Compound	Theory	Remark	E_c − E_F at the interface [eV]
P6₂22 TaGe₂ (0001) on top of Fm3̄m Ar (110)	ML-r²SCAN+rVV10 with HSE06 band edges	this method failed a lab check	3.62
I4/mcm TiSb₂ (110) on top of I4₁/a BaMoO₄ (101), lattice match 2	ML-r²SCAN+rVV10 with HSE06 band edges	this method failed a lab check	1.07
R3̄m Sb (0001) on top of Cmc2₁ Mg₂PN₃ (100)	ML-r²SCAN+rVV10 with HSE06 band edges	this method failed a lab check	4.18
P4/mbm V3B2(100) on C2/c Ta2O5(100)	ML-r²SCAN+rVV10 with HSE06 band edges	this method failed a lab check	0.67
Pnma TiB(001) on F-43m GaSb(111)A	ML-r²SCAN+rVV10 with HSE06 band edges	this method failed a lab check	0.42
Cmc2₁ WP₂ (010) on top of I4/mmm Ba₂PbO₄ (001)	ML-r²SCAN+rVV10 with HSE06 band edges	this method failed a lab check	0.10
Cmcm Pd₃Te₂ (010) on top of P4₂/mnm MgF₂ (110)	ML-r²SCAN+rVV10 with HSE06 band edges	this method failed a lab check	3.02
P4₂/mnm TaO₂ (101) on top of R3m MoS₂ (0001)	ML-r²SCAN+rVV10 with HSE06 band edges	this method failed a lab check	0.31
P4/mmm FePt (100) on top of Ia3̄ La₂O₃ (110)	ML-r²SCAN+rVV10 with HSE06 band edges	this method failed a lab check	1.27
Pm-3m PrCd(100) on Fd-3m C(111)	ML-r²SCAN+rVV10 with HSE06 band edges	this method failed a lab check; 4f levels left out	4.10
P6₃/mmc Re (0001) on top of Pnma ScAlO₃ (110)	ML-r²SCAN+rVV10 with HSE06 band edges	this method failed a lab check	2.62
Fm3̄m Ir (111) on top of R3̄m SrCN₂ (011̄2)	ML-r²SCAN+rVV10 with HSE06 band edges	this method failed a lab check	2.34
I4/mmm In(110) on Fm-3m Cs2PtCl6(111)	ML-r²SCAN+rVV10 with HSE06 band edges	this method failed a lab check	0.69
P6̄m2 TaN (101̄1) on top of P2₁/c Ca₃WO₆ (101̄)	ML-r²SCAN+rVV10 with HSE06 band edges	this method failed a lab check	0.38
P6₃/mmc PtSn (101̄1) on top of P2₁/c La₂SiO₅ (100)	ML-r²SCAN+rVV10 with HSE06 band edges	this method failed a lab check	2.89
Fm3̄m Al (100) on top of P6₃/mmc SrCuAs (0001)	ML-r²SCAN+rVV10 with HSE06 band edges	this method failed a lab check	0.78
P6₃/mmc Nd (0001) on top of C2/m Ga₂O₃ (100)	ML-r²SCAN+rVV10 with HSE06 band edges	this method failed a lab check; 4f levels left out	-0.02
I4̄ Ni₃P (100) on top of P3̄m1 La₂O₂Se (0001), lattice match 3	ML-r²SCAN+rVV10 with HSE06 band edges	this method failed a lab check	1.59
R3̄m Bi₃Se₄ (0001) on top of Pnma SrV₂O₆ (001)	ML-r²SCAN+rVV10 with HSE06 band edges	this method failed a lab check	0.89
Fm-3m VN(100) on R-3c LaAlO3(11-20)	ML-r²SCAN+rVV10 with HSE06 band edges	this method failed a lab check	1.19
P63/mmc Ti2GaC(0001) on P63/mmc GaS(0001)	ML-r²SCAN+rVV10 with HSE06 band edges	this method failed a lab check	1.32
P4₁32 Nb₃Al₂C (100) on top of P4₂/mnm SnO₂ (100)	ML-r²SCAN+rVV10 with HSE06 band edges	this method failed a lab check	-0.43
Fm3̄m Au (110) on top of Pnma InSbS₃ (001)	ML-r²SCAN+rVV10 with HSE06 band edges	this method failed a lab check	0.38
Fm3̄m Pt (100) on top of P4̄m2 HgCdTe₂ (001) [zincblende (100)]	ML-r²SCAN+rVV10 with HSE06 band edges	this method failed a lab check	-0.18